Predictions of a model fitted to DFT (not calculations)

Within ML-r2SCAN, LaAgSeS (P21) is found to have a strongest infrared line's intensity of 301 km/mol.
Within ML-r2SCAN+rVV10 and PBEsol+U, TaS4 (C2/c) is found to have a strongest infrared line's intensity of 81 km/mol.
Within ML-r2SCAN+rVV10 and HSE06, Ag2MnP2S6 (C2/c) is found to have a strongest infrared line's intensity of 960 km/mol.
Within ML-r2SCAN+rVV10 and r2SCAN, CsLuZnTe3 (Cmcm) is found to have a strongest infrared line's intensity of 245 km/mol.
Within ML-r2SCAN, Rb2CdP2O7 (C2/c) is found to have a strongest infrared line's intensity of 1666 km/mol.
Within ML-r2SCAN, CeHfO4 (I41/a) is found to have a strongest infrared line's intensity of 3225 km/mol.
Within ML-r2SCAN+rVV10 and r2SCAN, MnSnAsP (Cc) is found to have a strongest infrared line's intensity of 199 km/mol.
Within ML-r2SCAN, Ca2V2O7 (P-1) is found to have a strongest infrared line's intensity of 1471 km/mol.
Within ML-r2SCAN, Na5Tm4Si4O16Br (I-4) is found to have a strongest infrared line's intensity of 4301 km/mol.
MgSnAsN (Cc) was studied in ML-r2SCAN+rVV10 and r2SCAN, where its strongest infrared line's intensity equals 585 km/mol.
InGaSe3 (Cc) was studied in ML-r2SCAN+rVV10 and r2SCAN, where its strongest infrared line's intensity equals 152 km/mol.
Ba2BiYS5 (Cmc21) was studied in ML-r2SCAN+rVV10 and r2SCAN, where its strongest infrared line's intensity equals 949 km/mol.